Estimates, from a fitted model

For each compound: ML-estimated band gap E_g [eV]; ML-estimated formation enthalpy [eV atom⁻¹]; ML-estimated volume per atom [Å³]; ML-estimated high-frequency relative permittivity
Sn<sub>6</sub>H<sub>9</sub>S<sub>4</sub>F | 2.3 -0.26 17.95 5.9
BiKTe<sub>2</sub> | 0.58 -0.61 36.3 12
Rb<sub>6</sub>I<sub>4</sub>O | 3.0 -1.57 41.7 2.7
Hg<sub>3</sub>Tb<sub>2</sub>S<sub>2</sub>F<sub>8</sub> | 3.7 -2.57 16.74 3.5
SnSr<sub>2</sub>KH<sub>2</sub>O<sub>5</sub>F | 4.8 -2.38 13.80 2.9
Ge<sub>0.2</sub>Sn<sub>0.8</sub>S | 1.3 -0.49 23.9 12
Rb<sub>4.8</sub>Tl<sub>1.2</sub>SeI<sub>4</sub> | 3.1 -1.39 45.2 3.2
Cd<sub>2</sub>YCsSe<sub>4</sub> | 2.4 -1.34 30.4 5.3
Li2C0.85Si0.15O3 | 7.3 -2.21 9.84 2.3
Ag<sub>2</sub>LaSe<sub>3</sub>Tl | 1.3 -0.94 25.8 9
SbOsO | 1.1 -0.68 15.16 12
Ag<sub>4</sub>Ga<sub>2</sub>Te<sub>3</sub>Se<sub>2</sub> | 1.0 -0.31 27.1 9
RuKAs (F-43m) | 0.62 -0.44 24.5 9
PbCaN<sub>2</sub> | 1.3 -0.31 14.79 8
Zn<sub>0.26</sub>Cd<sub>0.74</sub>Te | 1.6 -0.52 31.9 7.2
Mo<sub>2</sub>OBr<sub>2</sub> | 1.8 -1.01 22.5 5.6
Cd<sub>0.94</sub>Hg<sub>0.06</sub>Se | 1.5 -0.70 28.1 6.4
ScInSe<sub>2</sub>Te | 1.2 -1.13 28.0 8
Cs2PdHf2 | 1.5 -0.09 36.4 7.2
As<sub>0.1</sub>P<sub>0.9</sub> | 0.39 -0.04 19.95 10
Ba6Na2Si3I2O20 | 4.1 -2.64 14.94 3.1
Na<sub>2</sub>As | 0.76 -0.54 24.6 7.5
InAs0.06Sb0.94 | 0.16 -0.16 33.8 15
TiRbCO<sub>3</sub>F (P-6m2) | 3.2 -2.52 14.68 3.4
CuIn<sub>0.6</sub>Al<sub>0.4</sub>S<sub>2</sub> (I-42d) | 2.1 -0.78 20.0 6.1
La<sub>2</sub>P<sub>2</sub>IO<sub>9</sub> | 5.2 -2.99 14.91 3.3
Cs<sub>2</sub>Mg<sub>0.96</sub>Eu<sub>0.04</sub>O<sub>2</sub> | 3.3 -1.98 23.0 3.2
La<sub>0.69</sub>Y<sub>0.31</sub>H<sub>3</sub> | 2.1 -0.61 10.83 8
MoCrNaRb<sub>3</sub>O<sub>8</sub> | 3.4 -2.13 17.79 2.9
MgSr<sub>2</sub>TeO<sub>6</sub> | 4.3 -2.66 12.38 3.4
Sn<sub>2</sub>Ca<sub>2</sub>Cs<sub>3</sub>F<sub>15</sub> | 7.3 -3.28 17.70 2.0
NaYb<sub>0.06</sub>In<sub>0.94</sub>Se<sub>2</sub> | 2.4 -1.00 24.1 6.5